# Values estimated by a neural network for real and hypothetical materials

Calculations on the Heusler AlCrNi2 (111) surface with ML-DFT-r2SCAN yield a r2SCAN-calculated adsorption energy E_ads for NH3 of -1.09 eV.
Calculations on a-In0.64Hf0.19Zr0.17Ox with ML-r2SCAN+rVV10 (remark: a learned potential made the glass) yield a tensile modulus of 117 GPa.
With ML-DFT-r2SCAN, we obtain for BiHf7NbPSb2 in P6_3mc a plasma frequency ω_p of 2.38 eV.
With ML-r2SCAN+rVV10, we obtain for Bi11Gd4O13 in Immm a bulk modulus B of 58 GPa.
With ML-DFT-r2SCAN, we obtain for Al8Cr4Y in I4/mmm (remark: without LO-TO splitting) an ω_max(Γ) of 382 cm-1.
Calculations on BaGePt4 in C2/m with ML-DFT-PBEsol yield an enthalpy of formation of -0.56 eV atom⁻¹.
Calculations on AsBa7Bi3Se2Sr in P1 with ML-DFT-r2SCAN yield a m_h of 0.86 m0.
With ML-r2SCAN+rVV10, we obtain for BiSi2Se6 in P-1 a m_h of 1.56 m0.
Calculations on platinum(100) on top of silver aluminum telluride (101) with ML-r2SCAN+rVV10 (remark: this method failed a lab check) yield a W_sep of 2.48 J m⁻².
Calculations on Ca5Mg4 in C2/m with ML-DFT-r2SCAN yield a shear modulus of 10.3 GPa.
With ML-r2SCAN+rVV10, we obtain for the (11-20) surface of RbY3Pt8 in R3m a work function φ of 3.74 eV.
Calculations on Ca6Y3HfSiPt4Pb9 in C2 with ML-DFT-r2SCAN yield a bulk modulus B of 64 GPa.
Calculations on K2SbSe4TeTi in Cc with ML-DFT-r2SCAN yield an enthalpy of formation of -0.98 eV atom⁻¹.
With ML-r2SCAN+rVV10, we obtain for the Td-WTe2/ML bismuth oxyiodide junction a work per unit area to rigidly separate the interface of 0.21 J m⁻².
Calculations on a Ru3Sr/alumina stack, with 2 interfacial O atoms per nm² with ML-DFT-r2SCAN (remark: a learned potential made the glass; this method failed a lab check) yield a metal gate effective work function of 3.34 eV.
Calculations on Zn on Rb's site in RbZnP in P4/nmm with ML-DFT-HSE06 (remark: further charges may be stable) yield an E(-/0) - E_VBM of 0.87 eV.
With ML-r2SCAN+rVV10 with HSE06 band edges, we obtain for the dimolybdenum carbide (010)/indium monoselenide (0001) (P-6m2) interface (remark: this method failed a lab check) a φ_Bn of 0.33 eV.
Calculations on F6Li2Mn in P4_2/mnm with ML-HSE06, on the structure from r2SCAN+U yield an optical permittivity ε_opt of 2.46.
Calculations on hafnium monosilicide (210) on top of tantalum arsenide (001), lattice match 3 with ML-r2SCAN+rVV10 (remark: this method failed a lab check) yield a W_sep of 4.02 J m⁻².
Calculations on the niobium(110)/ML zirconium nitride chloride junction with ML-r2SCAN+rVV10 with HSE06 band edges (remark: this method failed a lab check) yield a φ_Bn of -0.15 eV.
Calculations on a mercury-site vacancy in Hg2KRb3Se8Si2 in I-4 (in the growth limit that most favours this defect) with ML-r2SCAN with HSE06 band edges (remark: further charges may be stable) yield a defect formation energy with E_F halfway between the VBM and CBM of 0.57 eV.
Calculations on the NiPd3Se4 (110) surface in P4_2/m with ML-DFT-r2SCAN yield a surface energy per unit area of 0.73 J m⁻².
Calculations on GaMn3Pd12 in P4/mmm with ML-DFT-r2SCAN yield a predicted band gap of 0.00 eV.
Calculations on B2Ca2GeO7 in P-42_1m with ML-DFT-r2SCAN yield an enthalpy of formation of -2.75 eV atom⁻¹.
With ML-DFT-r2SCAN, we obtain for the N–S exchange defect in C4H12N2NiO6S2 in P2_1/c (charge: 0) an energy required to interchange two atoms on nearby lattice sites of 3.09 eV.
Calculations on the iridium monosilicide (101)/zinc aluminum telluride (100) interface with ML-r2SCAN+rVV10 with HSE06 band edges (remark: this method failed a lab check) yield a φ_Bn of 1.59 eV.
With ML-DFT-r2SCAN, we obtain for B7KMg3O24Si5 in P3 a predicted band gap of 6.37 eV.
With ML-DFT-r2SCAN, we obtain for BeO4Y2 in P2_1/c a Tr(κ_L)/3 of the isotopically pure material at 300 K (BTE, r2SCAN functional) of 3.7 W/(m·K).
Calculations on a-Ge–Sb–Te (13 at.% Ge, 55 at.% Sb and 32 at.% Te) with ML-r2SCAN+rVV10 (remark: a learned potential made the glass) yield a formation energy per atom (E_form) of 0.09 eV atom⁻¹.
Calculations on the RuGa/zinc oxide (10-10) contact with ML-r2SCAN with HSE06 band edges (remark: this method failed a lab check) yield a φ_Bn of -0.02 eV.
With ML-DD-RSH-CAM, we obtain for a nitrogen-site vacancy in N6Sc2Zr3 in C2/m (remark: further charges may be stable) an E(-/0) - E_VBM of 1.90 eV.
With ML-DFT-r2SCAN, we obtain for a crystalline HfNbN2/zirconia stack (remark: a learned potential made the glass; this method failed a lab check) a metal gate effective work function of 3.82 eV.